Learned estimates of DFT results for materials that may not exist.

We ran ML-DFT (r2SCAN) on the (112) surface of As2Cu9Hf4Mg6Zn27 (space group P4/mmm, tetragonal) and found that its workfunction is 4.1 eV. We ran ML-r2SCAN+rVV10 on the (11-23) surface of Hg5Te2 (space group R-3m, rhombohedral) and found that its workfunction is 4.5 eV.